# Learned estimates of DFT results for materials that may not exist

compound & symmetry & theory & high-frequency edge of the phonon DOS [cm-1] \\
\hline
La$_{2}$SrO$_{4}$ & Fd$\bar{3}$m & ML-DFT (r2SCAN) & 518 \\
AlV$_{2}$ & P4$_{2}$/mnm & ML-DFT (r2SCAN) & 412 \\
MoTiSb & C2/m & ML-DFT (r2SCAN) & 306 \\
NdBiBaTe$_{2}$Se & Cmcm & ML-r2SCAN+rVV10 & 178 \\
Ag5ZnSbO6 & P-31c & ML-DFT (r2SCAN) & 628 \\
Bi2MnO4 & Fd-3m & ML-r2SCAN+rVV10 & 564 \\
ErNaBr$_{4}$ & P2/c & ML-r2SCAN+rVV10 & 221 \\
PtCuRbSe$_{3}$ & P$\bar{1}$ & ML-r2SCAN+rVV10 & 246 \\
SnCa$_{2}$SF$_{12}$ & Cm & ML-DFT (r2SCAN) & 804 \\
W$_{2}$AlMnO$_{8}$ & P$\bar{1}$ & ML-r2SCAN+U & 881 \\
MgV$_{2}$SiAg$_{2}$Ge$_{3}$O$_{12}$ & P$\bar{1}$ & ML-r2SCAN+U & 957 \\
RbS$_{3}$ & I4/mcm & ML-DFT (r2SCAN) & 521 \\
Co$_{15}$Ti$_{2}$Sc & Cmmm & ML-DFT (r2SCAN) & 336 \\
Be$_{2}$MnSeS$_{2}$ & Cmc2$_{1}$ & ML-r2SCAN+rVV10 & 615 \\
GaSm$_{4}$SbS$_{9}$ & Aea2 & ML-DFT (r2SCAN) & 401 \\
InScGd$_{14}$O$_{24}$ & I2$_{1}$2$_{1}$2$_{1}$ & ML-DFT (r2SCAN) & 602 \\